# Estimates from a network trained on simulations for materials that may not exist (not calculations)

SSc₂Te₂ in #11
functional: ML-r²SCAN+rVV10
unscreened plasma frequency: 1.10 eV

a-Ta₀.₆₆Se₀.₂₆Si₀.₀₅Ge₀.₀₃
functional: ML-r²SCAN+rVV10
remark: a learned potential made the glass
Young's modulus E: 115 GPa

Tb3Sc3Al2Co3Te5 in P4/mmm
functional: ML-r2SCAN meta-GGA
incompressibility: 68 GPa

Ni₂S₂Y₇ in #44
functional: ML-rev-vdW-DF2
E_f: -0.91 eV atom⁻¹

Fm-3m CaS(100) on R-3m CdCN2(01-12)
functional: ML-r²SCAN+rVV10
remark: this method failed a lab check
work of separation: 0.57 J/m²

Tl3Ga3Ag5F19 in I4/mcm
functional: ML-HSE06 hybrid DFT
clamped-ion dielectric permittivity ε(∞): 2.80

AuGa2 on AlN(0001)
functional: ML-r²SCAN with HSE06 band edges
remark: this method failed a lab check
ΦBn: 2.39 eV

Ta5Mo4 in P-1
functional: ML-r²SCAN+rVV10
incompressibility: 241 GPa

K3NaMo2O8 in P-3m1, (10-11) surface
functional: ML-r2SCAN meta-GGA
surface energy: 0.32 J/m²

Sc3ZnFe2Ga3 in P-62m
functional: ML-r2SCAN meta-GGA
E_f: -0.37 eV atom⁻¹

amorphous Ba0.6Zr0.4O1.4 on GaN
functional: ML-r²SCAN with hybrid band edges
remark: a learned potential made the glass; this method failed a lab check
conduction-band offset ΔEc (barrier for electrons): 1.57 eV

In₅Pt₂Sr in #71
functional: ML-r2SCAN meta-GGA
unscreened plasma frequency: 4.64 eV

cubic GaSb(100)/cubic TiC(100) junction
functional: ML-r²SCAN+rVV10
remark: this method failed a lab check
work of separation: 1.28 J/m²

AsGaO₃ (011) in #54
functional: ML-r2SCAN meta-GGA
ionization potential (IP): 6.57 eV

KTaO₃–AgTaO₃ heterointerface on NaTaO₃(001)
functional: an ML model of a dielectric-dependent hybrid with spin–orbit coupling
remark: this method failed a lab check
band offset VBM(first layer) − VBM(second layer): -0.91 eV

Al₀.₅Ga₀.₅P–Al₀.₅Ga₀.₅As₀.₇₅Sb₀.₂₅ heterointerface on GaP(110)
functional: ML-HSE06 with spin–orbit coupling
remark: this method failed a lab check
band offset VBM(first layer) − VBM(second layer): -1.23 eV

4H-SiC with an a-Si₀.₈Zr₀.₂O₂ overlayer
functional: ML-r²SCAN with hybrid band edges
remark: a learned potential made the glass; this method failed a lab check
conduction-band offset ΔEc (barrier for electrons): 2.38 eV

AgF₁₈K₂Na₃Pb₃ (001) in #2
functional: ML-r2SCAN meta-GGA
surface energy: 0.24 J/m²

KY2F7 in Cmmm
functional: ML-r2SCAN meta-GGA
estimated bandgap energy: 7.46 eV

CeKS₄Si in #4
functional: ML-HSE06 hybrid DFT
clamped-ion dielectric permittivity ε(∞): 4.09

F₅H₉N₃Nb in #14
functional: ML-HSE06 hybrid DFT
clamped-ion dielectric permittivity ε(∞): 2.31

MgSc₂Se₄ in #227, at 300 K
functional: ML-r²SCAN+rVV10
isotope-pure lattice thermal conductivity (LTC): 7.1 W/mK

a-Si₀.₅N₀.₃₄P₀.₁₆ (2.938 g/cm3)
functional: ML-r2SCAN meta-GGA
remark: a learned potential made the glass
static dielectric constant: 13.4

Au₉Ba₂Sn₅Th (116) in #119
functional: ML-r²SCAN+rVV10
surface energy: 0.86 J/m²